Surrogate-model predictions.

We ran ML-DFT (r2SCAN) on a-B₁₇Mg₄₂Ti₂₂Zr₁₉ (remark: a learned potential made the glass) and found that its energy of formation ΔEf is 0.0 eV/atom.

We ran ML-DFT (r2SCAN) on a-B₁₂Co₆₀Hf₂₀Ta₈ (remark: a learned potential made the glass) and found that its energy of formation ΔEf is -0.1 eV/atom.

We ran ML-r2SCAN+rVV10 on melt-quenched amorphous Al₁₂Te₈₈ (remark: a learned potential made the glass) and found that its energy of formation ΔEf is 0.0 eV/atom.

We ran ML-r2SCAN+rVV10 on melt-quenched amorphous Mg₂₅S₅Te₇₀ (remark: a learned potential made the glass) and found that its energy of formation ΔEf is -0.4 eV/atom.

We ran ML-r2SCAN+rVV10 on amorphous Zn88Sn9Al3 oxide (remark: a learned potential made the glass) and found that its energy of formation ΔEf is -1.6 eV/atom.

When melt-quenched amorphous Si–B–N–H (24 at.% Si, 37 at.% B, 14 at.% N and 25 at.% H, mass density 1.934 g cm⁻³) is calculated with ML-r2SCAN+rVV10 (remark: a learned potential made the glass), the energy of formation ΔEf is -0.1 eV/atom.

When amorphous Si54La46 oxide is calculated with ML-r2SCAN+rVV10 (remark: a learned potential made the glass), the energy of formation ΔEf is -3.4 eV/atom.

We ran ML-r2SCAN+rVV10 on amorphous Zr53Sr33Y14 oxynitride with 63% N (remark: a learned potential made the glass) and found that its energy of formation ΔEf is -2.2 eV/atom.

When amorphous Nb56B32Co12 is calculated with ML-DFT (r2SCAN) (remark: a learned potential made the glass), the energy of formation ΔEf is -0.2 eV/atom.

When melt-quenched amorphous Ti₀.₆₇Nb₀.₂Hf₀.₁₃O₂.₁ is calculated with ML-r2SCAN+rVV10 (remark: a learned potential made the glass), the energy of formation ΔEf is -3.3 eV/atom.

We ran ML-DFT (r2SCAN) on a-Co₆₇Cr₇Nb₁₂Sc₁₄ (remark: a learned potential made the glass) and found that its energy of formation ΔEf is 0.1 eV/atom.

We ran ML-r2SCAN+rVV10 on amorphous Bi50Se40H10 at 2.441 g/cm³ (remark: a learned potential made the glass) and found that its energy of formation ΔEf is -0.1 eV/atom.

When amorphous Sb4Ag86Se10 is calculated with ML-r2SCAN+rVV10 (remark: a learned potential made the glass), the energy of formation ΔEf is 0.0 eV/atom.

When amorphous Zr71Na29 oxide is calculated with ML-r2SCAN+rVV10 (remark: a learned potential made the glass), the energy of formation ΔEf is -3.4 eV/atom.

When melt-quenched amorphous As₄Se₃₀Te₆₆ is calculated with ML-r2SCAN+rVV10 (remark: a learned potential made the glass), the energy of formation ΔEf is 0.1 eV/atom.

When melt-quenched amorphous Al₀.₅₈In₀.₂₇Sn₀.₀₈Zn₀.₀₇O₁.₅₀₅ is calculated with ML-r2SCAN+rVV10 (remark: a learned potential made the glass), the energy of formation ΔEf is -2.6 eV/atom.

We ran ML-r2SCAN+rVV10 on amorphous Mg70Sr16Y14 oxide (remark: a learned potential made the glass) and found that its energy of formation ΔEf is -3.0 eV/atom.

We ran ML-r2SCAN+rVV10 on melt-quenched amorphous Ca₀.₆₁Nb₀.₃₉O₁.₅₈₅ (remark: a learned potential made the glass) and found that its energy of formation ΔEf is -3.2 eV/atom.

We ran ML-r2SCAN+rVV10 on melt-quenched amorphous Sn₀.₈₈In₀.₀₆Zn₀.₀₆O₁.₉₁ (remark: a learned potential made the glass) and found that its energy of formation ΔEf is -1.7 eV/atom.

When melt-quenched amorphous B₅₁C₁₃N₃₆ (mass density 2.279 g cm⁻³) is calculated with ML-r2SCAN+rVV10 (remark: a learned potential made the glass), the energy of formation ΔEf is -0.6 eV/atom.

We ran ML-r2SCAN+rVV10 on melt-quenched amorphous Zn₀.₄₂Ga₀.₃₉Si₀.₁₉O₁.₃₈₅ (remark: a learned potential made the glass) and found that its energy of formation ΔEf is -2.1 eV/atom.

When melt-quenched amorphous Ge₄₂P₈S₃₀Te₂₀ is calculated with ML-r2SCAN+rVV10 (remark: a learned potential made the glass), the energy of formation ΔEf is -0.1 eV/atom.

When melt-quenched amorphous Si–H (91 at.% Si and 9 at.% H, mass density 1.887 g cm⁻³) is calculated with ML-r2SCAN+rVV10 (remark: a learned potential made the glass), the energy of formation ΔEf is 0.3 eV/atom.

We ran ML-r2SCAN+rVV10 on melt-quenched amorphous C₀.₆₅Si₀.₂₆N₀.₀₉ (mass density 2.592 g cm⁻³) (remark: a learned potential made the glass) and found that its energy of formation ΔEf is 0.3 eV/atom.